amorphous 78HfO2–12.8La2O3–9.1Al2O3 (mol%); ML-r²SCAN+rVV10 (remark: a learned potential made the glass); E_form: -3.7 eV atom⁻¹
amorphous C68Si24N8 (1.971 g/cm3); ML-r²SCAN+rVV10 (remark: a learned potential made the glass); E_form: 0.4 eV atom⁻¹
amorphous 73ZnO–9.6Al2O3–14.6SnO2–2.8Ga2O3 (mol%); ML-r²SCAN+rVV10 (remark: a learned potential made the glass); E_form: -1.9 eV atom⁻¹
amorphous Hf0.64Al0.36O0.872N0.632; ML-r²SCAN+rVV10 (remark: a learned potential made the glass); E_form: -2.7 eV atom⁻¹
amorphous 79HfO2–10.3CaO–8.2ZrO2–2.6La2O3 (mol%); ML-r²SCAN+rVV10 (remark: a learned potential made the glass); E_form: -3.7 eV atom⁻¹
Ni47Ca19Zr24Ga10 glass; ML-r²SCAN (remark: a learned potential made the glass); E_form: -0.2 eV atom⁻¹
amorphous Si67C23H10 (2.175 g/cm3); ML-r²SCAN+rVV10 (remark: a learned potential made the glass); E_form: 0.3 eV atom⁻¹
amorphous Si0.94B0.06O1.433N0.358; ML-r²SCAN+rVV10 (remark: a learned potential made the glass); E_form: -2.5 eV atom⁻¹
amorphous B59Si28H13 at 1.886 g/cm³; ML-r²SCAN+rVV10 (remark: a learned potential made the glass); E_form: 0.3 eV atom⁻¹
amorphous Si0.93La0.07O1.429N0.357; ML-r²SCAN+rVV10 (remark: a learned potential made the glass); E_form: -2.6 eV atom⁻¹
amorphous Si67Al22Hf11 oxynitride with 13% N; ML-r²SCAN+rVV10 (remark: a learned potential made the glass); E_form: -2.8 eV atom⁻¹
amorphous Ta58N15Ge27; ML-r²SCAN (remark: a learned potential made the glass); E_form: -0.3 eV atom⁻¹
amorphous Ge26Se68Te6; ML-r²SCAN+rVV10 (remark: a learned potential made the glass); E_form: -0.1 eV atom⁻¹
amorphous Ga9Ta3Te88; ML-r²SCAN+rVV10 (remark: a learned potential made the glass); E_form: 0.0 eV atom⁻¹
amorphous 59La2O3–33Al2O3–8Ta2O5 (mol%); ML-r²SCAN+rVV10 (remark: a learned potential made the glass); E_form: -3.6 eV atom⁻¹
amorphous 57Al2O3–37La2O3–6P2O5 (mol%); ML-r²SCAN+rVV10 (remark: a learned potential made the glass); E_form: -3.4 eV atom⁻¹
amorphous Si85P15 oxynitride with 18% N; ML-r²SCAN+rVV10 (remark: a learned potential made the glass); E_form: -2.5 eV atom⁻¹
amorphous 78HfO2–22Y2O3 (mol%); ML-r²SCAN+rVV10 (remark: a learned potential made the glass); E_form: -3.8 eV atom⁻¹
amorphous 31.7Ga2O3–62.1HfO2–6.2La2O3 (mol%); ML-r²SCAN+rVV10 (remark: a learned potential made the glass); E_form: -3.0 eV atom⁻¹
amorphous Sb22Ge36Te42; ML-r²SCAN+rVV10 (remark: a learned potential made the glass); E_form: 0.1 eV atom⁻¹
amorphous Ge55Al45; ML-r²SCAN+rVV10 (remark: a learned potential made the glass); E_form: 0.1 eV atom⁻¹
amorphous W0.85Zr0.15O0.704N1.43; ML-r²SCAN+rVV10 (remark: a learned potential made the glass); E_form: -1.3 eV atom⁻¹
amorphous 75ZnO–17.5In2O3–7.5Al2O3 (mol%); ML-r²SCAN+rVV10 (remark: a learned potential made the glass); E_form: -1.8 eV atom⁻¹
amorphous 79Al2O3–21Ta2O5 (mol%); ML-r²SCAN+rVV10 (remark: a learned potential made the glass); E_form: -3.2 eV atom⁻¹